Estimated by a model fitted to DFT

compound & space group & system & functional & result \\
\hline
zinc-blende InP & F$\bar{4}$3m & pair made of the cobalt interstitial and silver substituting for indium & ML-HSE06 & E$_{bind}$ for neutral defects (energy cost of separating the pair) 2.34 eV \\
monoclinic ZrO$_{2}$ & - & pair made of magnesium substituting for zirconium and carbon substituting for zirconium & estimated HSE06 & E$_{bind}$ for C$_\text{Zr}^{1+}$ + Mg$_\text{Zr}^{0}$ ⇌ (C$_\text{Zr}$-Mg$_\text{Zr}$)$^{1+}$ (energy cost of separating the pair) 1.27 eV \\